Surrogate-model predictions

| crystal | functional | remark | work of separation [J/m²] |
|---|---|---|---|
| NiGe(011) (MnP structure) with an Y(0001) overlayer | ML-r2SCAN+rVV10 | this method has passed no lab check, and failed one on pairs that react | 3.25 |
| hexagonal Cr2AlC(0001) on hexagonal LaZn5(0001) | ML-r2SCAN+rVV10 | - | 4.07 |
| cubic Fe4N(111) on palmierite-type Ba3P2O8(0001) | ML-r2SCAN+rVV10 | this method failed a lab check: work of separation | 0.58 |
| P63/mmc MoS2(0001) on P63/mmc InGaO3(0001) | ML-r2SCAN+rVV10 | - | 0.28 |
| Fm-3m Au(100) on I-42d CdSnP2(110) | ML-r2SCAN+rVV10 | this method failed a lab check: work of separation | 1.58 |
| CrB-type TaB(111) on orthorhombic BaSiO3(001) | ML-r2SCAN+rVV10 | this method failed a lab check: work of separation | 0.96 |
| cubic Nb3Sn(110) on bcc Mo(110) | ML-r2SCAN+rVV10 | - | 5.08 |
| rock-salt NiO(100) on tetragonal Ba2ZnN2(001) | ML-r2SCAN+rVV10 | - | 1 |
| P4/mbm Nb3B2(111) on P63/mmc Ti3SiC2(0001) | ML-r2SCAN+rVV10 | - | 4.72 |
| hexagonal Ta2GaC(0001) on tetragonal SrMoO4(001) | ML-r2SCAN+rVV10 | this method failed a lab check: work of separation | 1.84 |
| hexagonal LiO(10-12) on cubic AlP(110) | ML-r2SCAN+rVV10 | - | 2.68 |
| Im-3m Na(100) on Fm-3m LaH2(110) | ML-r2SCAN+rVV10 | - | 0.65 |